Estimates, from a fitted model

Columns: ML-estimated band gap [electron-volts]; ML-estimated thermal conductivity [W m⁻¹ K⁻¹]; ML-estimated electronic permittivity
Cs₂Ga₂Se₄.₈S₀.₂ (C2/c) = 2.25, 0.64, 4.51
K₀.₉Na₀.₁InTe₂O₆ = 4.03, 1.4, 3.71
Rb₃Ge₃B₉As₄O₂₇ = 4.72, 2.3, 2.83
La₀.₅TlBi₀.₅Te₃ = 0.33, 0.71, 18.4
Ba₀.₃La₀.₇TiO₃ = 2.13, 2.7, 5.1
Sr2MgP2 = 1.89, 2.1, 6.7
Ba₀.₃Sr₀.₇TiO₃ = 3.35, 4.3, 5.3
Se₀.₈S₀.₂ = 1.96, 1.3, 7.7